# Learned estimates of DFT results for real and hypothetical materials (not calculations)

According to ML-DFT-r2SCAN, a-SiO2-Al2O3-Li2O-ZrO2 (19.6 mol% Al2O3, 11.8 mol% ZrO2 and 11.1 mol% Li2O, balance SiO2) (remark: a learned potential made the glass) has a DC dielectric constant of 6.7.

According to ML-r2SCAN with HSE06 band edges, substitutional chlorine on the selenium site in RbAg3Se2 (C2/m) (remark: further charges may be stable) has a (1+/0) CTL above the VBM of 0.8 eV.

At the ML-DFT-r2SCAN level, wurtz-stannite copper zinc silicon sulfide shows a r2SCAN high-frequency relative permittivity of 6.7.

According to ML-DFT-HSE06, the (1 0 0) surface plane of ordered VAgSn0.5Ge0.5O5 (C2/c) (from the bulk band edges) has an IP of 7.2 eV.

At the ML-DFT-HSE06 level, Ho6Fe2Ge2Te2O3 (R3m) (remark: 4f levels left out) shows a predicted bandgap of 0.3 eV.

At the ML-DFT-r2SCAN level, the (1 0 0) surface plane of Pd4Zn3In (I4/mmm) shows a r²SCAN ΔE_ads(O) of 0.7 eV.

According to ML-r2SCAN+rVV10, Cs4MnGeO4 (P-1) has an E_form of -1.7 eV per atom.

According to ML-DFT-r2SCAN, ordered Ba1.5Ca1.5TiO5 (Pnma) has an E_form of -3.3 eV per atom.

According to ML-r2SCAN with HSE06 band edges, ZrBi on AlGaSb2(001) (remark: this method failed a lab check) has an electron barrier height of 0.4 eV.

At the ML-r2SCAN+rVV10 level, the neutral zirconium vacancy in Zr3Se3I (R-3) (Zr-rich) shows a formation energy of 1.4 eV.

According to ML-r2SCAN+rVV10 with HSE06 band edges, BaF2(110) (Fm-3m) on top of HfO2(111) (Fm-3m) has an Ev(film) - Ev(substrate) of -2.2 eV.

At the ML-r2SCAN+rVV10 level, Mn3Ag7Sb2Te7S12 (P1) shows a plasma frequency ωp of 1.0 eV.

According to ML-DFT-r2SCAN, Cd4SnS6 (Cc) has a mh* of 1.3 m_0.

At the ML-r2SCAN+rVV10 level, B6H6CdF2N4 (P2_1/c) shows a me* of 1.6 m_0.

At the ML-DFT-r2SCAN level, Ba4Li2Cu3Pt3 (I4/mmm) shows a plasma frequency ωp of 2.6 eV.

At the ML-r2SCAN+rVV10 with HSE06 band edges level, K2PtCl4(111) (P4/mmm) on top of CsO(011) (Immm) shows an Ev(film) - Ev(substrate) of -2.0 eV.

According to ML-GW (G0W0@r2SCAN), HfPN3 (C2/c) has a predicted bandgap of 3.9 eV.

At the ML-DFT-r2SCAN level, the (0 0 1) surface plane of ditungsten boride (I4/mcm) shows a *CO adsorption energy ΔE from r2SCAN of -2.8 eV.

According to ML-r2SCAN+rVV10, a-Ge49S19Se19Te13 (remark: a learned potential made the glass) has a formation energy of -0.1 eV per atom.

At the ML-DFT-r2SCAN level, the (10-10) surface plane of LaPd2Ga (P6_3/mmc) shows a work function Φ of 3.7 eV.

At the ML model of a dielectric-dependent hybrid + SOC level, the PbTi0.25Ge0.75O3/BaSnO3 heterojunction, pseudomorphic on Sr0.5Pb0.5HfO3(001) (remark: this method failed a lab check) shows an Ev(first layer) - Ev(second layer) of 1.3 eV.

According to ML-GW (G0W0@r2SCAN), Na2BiPuSe4 (P2/m) has a predicted bandgap of 1.8 eV.

At the ML-DFT-r2SCAN level, Ag alloyed with Y (T = 750 K) shows a ΔG_seg at grain boundaries of -0.4 eV.

According to ML-r2SCAN+D3, a-Ga18Ge29S13Se40 (remark: a learned potential made the glass) has a predicted band gap excluding tail states of 1.7 eV.

At the ML-r2SCAN+rVV10 level, a-La2O3-MgO-Al2O3 (46.2 mol% MgO and 6.2 mol% Al2O3, balance La2O3) (remark: a learned potential made the glass) shows an elastic modulus of 88 GPa.

According to ML-HSE06 + SOC, the Si0.84375Ge0.15625/Al0.375Ga0.625P0.9375Sb0.0625 heterojunction, pseudomorphic on Si0.625Ge0.375(001) (remark: this method failed a lab check) has an Ec(second layer) - Ec(first layer) of 0.3 eV.

According to ML-r2SCAN+rVV10 with HSE06 band edges, RbBr(100) (Fm-3m) on top of Ag2CaSnSe4(001) (I-4) has an Ev(film) - Ev(substrate) of -1.5 eV.

According to ML-DFT-r2SCAN, the (0 0 1) surface plane of Fr2Ni3Se4 (Fmmm) has an IP of 2.9 eV.

According to ML-DFT-HSE06, the (0 0 1) surface plane of ordered K0.5Na1.5Mo3Se18 (P2_1) (from the bulk band edges) has an IP of 5.5 eV.

At the ML-DFT-r2SCAN level, Ba6TaNb2Co3O18 (Fdd2) shows an electronic dielectric constant of 5.9.

At the ML-DFT-r2SCAN level, the neutral niobium vacancy in TiNbPd14 (P4/mmm) (Nb-rich) shows a formation energy of 3.2 eV.

According to ML-DFT-r2SCAN, a-ZrO2 with a FeSr metal gate (remark: a learned potential made the glass; this method failed a lab check) has an effective work function of 3.5 eV.